Properties predicted by machine learning for known or invented materials (not first-principles results)

Crystal  Space group  Case  Functional  Remark  Result
hexagonal SrTiGe3O9  P-6c2  T/K = 300  ML-r2SCAN meta-GGA  -  lattice thermal conductivity κL 2.22 W/(m·K)
monoclinic MgFeRu4O8  Cm  -  ML-r2SCAN+U  -  μ_0M_s 0.014 T
orthorhombic Rh2InSi  Pnma  -  ML-r2SCAN+rVV10  -  reflectance (λ = 650 nm) 51.1 %
monoclinic Cs3Y3Sc4Zn4  Pm  -  ML-r2SCAN meta-GGA  -  total solar absorptance of an opaque surface 47.2 %
YBiO3  Pnma  -  ML-r2SCAN shifted to the HSE06 gap + spin-orbit coupling  -  long-wavelength birefringence 0.073
Sc3Au2In3  P-62m  -  ML-r2SCAN meta-GGA  -  D_calc 8.69 g/cm3
orthorhombic Ba2Au5Al5  Amm2  -  ML-r2SCAN meta-GGA  -  DOS(EF) (with SOC) 0.318 per eV per atom
hexagonal ScCr2  P6_3/mmc  -  ML-r2SCAN meta-GGA  -  net magnetic moment μ 0.001 Bohr magnetons per atom
monoclinic Ba2GaNbO6  C2/m  -  ML-r2SCAN meta-GGA  -  Debye temperature θD from the average phonon frequency 587 K
tetragonal Hf2TiZn9  P4/mmm  -  ML-r2SCAN meta-GGA  -  unscreened plasma energy of the conduction electrons 4.36 eV
amorphous Si44Ge33Te23  -  -  ML-r2SCAN+rVV10  a learned potential made the glass  mean coordination number ⟨r⟩ 3.6
monoclinic LiAlSb2S6  C2  -  ML-r2SCAN+rVV10  -  mh* (DOS) 2.24 m_0